# Learned estimates of DFT results

compound; symmetry; method; shear elastic modulus [GPa]
Co₅NiPt₂; Amm2, No. 38; ML-r2SCAN meta-GGA; 91
Ca₄Ga₆O₁₂(SO₄); I4̄3m, No. 217; ML-r2SCAN meta-GGA; 22.3
MgBa₂O₃; Cmc2₁, No. 36; ML-r2SCAN meta-GGA; 27.2
LiLa₂Mg₃; R3̄m, No. 166; ML-r2SCAN meta-GGA; 18.2
ScSiP2; R-3m; ML-r2SCAN meta-GGA; 54
Nb4CN; C2/m; ML-r2SCAN meta-GGA; 112
Sm₅Ge₃C; P6₃/mcm, No. 193; ML-r2SCAN meta-GGA; 38.9
Sr3Zr2Ge4O15; Cmce; ML-r2SCAN meta-GGA; 56
Y2TiGe2; P4/mbm; ML-r2SCAN meta-GGA; 65
Y₈ScTi₃Cr₄S₂₄; P1̄, No. 2; ML-r2SCAN meta-GGA; 42.5
Mg2Ir5GeB2; P4/mbm; ML-r2SCAN meta-GGA; 115
Zr₃Sc₃In₂Co₁₆; P31m, No. 157; ML-r2SCAN meta-GGA; 48.2